Properties predicted by machine learning for known or invented materials

PdIr$_{4}$Ni$_{6}$In$_{6}$Sc$_{2}$ (C2/m) by ML-r2SCAN meta-GGA -> predicted bandgap energy 0.00 eV
Au$_{2}$PdCa$_{8}$ (C2/m) by ML-r2SCAN meta-GGA -> ΔE$_{f}$ -0.46 eV/atom
amorphous La58Al36Si6 oxide by ML-r²SCAN+rVV10 (remark: a learned potential made the glass) -> volumetric mass density 5.17 g/cm³
Zn$_{2}$RhNb (Pmmn), (001)-oriented surface by ML-RPBE -> ΔE_H (RPBE) -0.21 eV
amorphous As$_{17}$Sb$_{14}$Se$_{69}$ by ML-r²SCAN+D3 (remark: a learned potential made the glass) -> predicted band gap E$_{g}$ excluding band-tail states 1.30 eV
TcNb$_{4}$Mn$_{3}$ (P$\bar{6}$m2), (10$\bar{1}$1)-oriented surface by ML-r2SCAN meta-GGA -> vacuum work function 3.85 eV
ZrTi2Bi9 (P4/mmm) by ML-r²SCAN+rVV10 -> predicted bandgap energy 0.00 eV
Ag2Ti4O9 (C2/m), Nb on Ti's site by ML-r²SCAN with HSE06 band edges (remark: further charges may be stable) -> trap level E$_{t}$ − E$_{v}$ (+1/0) 2.59 eV
Si (001) with a SnP$_{3}$ overlayer by ML-r²SCAN with HSE06 band edges (remark: this method failed a lab check) -> electron barrier height 0.23 eV
Ti (0001)/1L-α-In$_{2}$Se$_{3}$ (octahedral In down) junction by ML-r²SCAN+rVV10 -> unrelaxed interfacial cleavage energy 6.54 J/m2
Ag$_{6}$V$_{3}$PO$_{16}$ (P2$_{1}$) by ML-r2SCAN meta-GGA -> ε$_{∞}$ 6.02
InAs/In0.4375Al0.5625As on InAs(110) by ML-HSE06 + spin-orbit coupling (remark: this method failed a lab check) -> conduction band offset E$_{c}$(In$_{0.4375}$Al$_{0.5625}$As) − E$_{c}$(InAs) 0.50 eV